Estimates for ideal, clean interfaces

Ca (111) deposited on GeO2 (110) (rutile type) was studied in surrogate r²SCAN+rVV10 (remark: this method failed a lab check: a work of adhesion's change between two substrates), where its interfacial cleavage energy equals 2.68 J m-2.
Within surrogate r²SCAN+rVV10, C15 YRh2 (110)/orthorhombic Ir2Si (010) is found to have a work of separation (WoS) of 4.39 J m-2.
Within surrogate r²SCAN+rVV10, Pm-3m HoRh(111) on F-43m AlAs(111)B (remark: this method failed a lab check: work of separation) is found to have a work of separation (WoS) of 2.77 J m-2.
Within surrogate r²SCAN+rVV10, C2/m TaAs2(10-1) on C2/m NbAs2(20-1) is found to have a work of separation (WoS) of 1.37 J m-2.
Within surrogate r²SCAN+rVV10, rhombohedral GaF3 (10-14)/cubic RbBr (110) is found to have a work of separation (WoS) of 0.7 J m-2.
Within surrogate r²SCAN+rVV10, rhombohedral ZnPdF6 (0001)/α-Cr2O3 (0001) is found to have a work of separation (WoS) of 1.52 J m-2.
tetragonal TaAs (001)/cubic Co2MnSi (111) was studied in surrogate r²SCAN+rVV10, where its work of separation (WoS) equals 4.93 J m-2.
Within surrogate r²SCAN+rVV10, trigonal BaZnO2 (0001)/rhombohedral MgAl2Se4 (0001) is found to have a work of separation (WoS) of 0.22 J m-2.
tetragonal Sn (100)/tetragonal BaCu2O2 (100) was studied in surrogate r²SCAN+rVV10 (remark: this method failed a lab check: work of separation), where its work of separation (WoS) equals 0.88 J m-2.
Within surrogate r²SCAN+rVV10, Sr (111) deposited on K-ended cubic perovskite-type KMgF3 (001) (remark: this method failed a lab check: a work of adhesion's change between two substrates) is found to have an interfacial cleavage energy of 0.27 J m-2.
Within surrogate r²SCAN+rVV10, SnSe (010) [Cmcm]/rhombohedral Ga2O3 (10-11) is found to have a work of separation (WoS) of 0.63 J m-2.
Ru(0001) on NaTaO3(010) (orthorhombic perovskite structure) was studied in surrogate r²SCAN+rVV10 (remark: this method failed a lab check: a work of adhesion's change between two substrates), where its interfacial cleavage energy equals 0.94 J m-2.
rhombohedral Ba3W2O9 (11-20)/tetragonal GeO2 (100) was studied in surrogate r²SCAN+rVV10, where its work of separation (WoS) equals 0.56 J m-2.
perovskite GdGaO3 (100)/monoclinic As2Se3 (010) was studied in surrogate r²SCAN+rVV10, where its work of separation (WoS) equals 0.36 J m-2.
D03 Fe3Al (110)/tetragonal CuGaSe2 (110) was studied in surrogate r²SCAN+rVV10 (remark: this method failed a lab check: work of separation), where its work of separation (WoS) equals 2 J m-2.
W(110) on Zr-ended SrZrO3(010) (orthorhombic perovskite structure) was studied in surrogate r²SCAN+rVV10 (remark: this method failed a lab check: a work of adhesion's change between two substrates), where its interfacial cleavage energy equals 1.86 J m-2.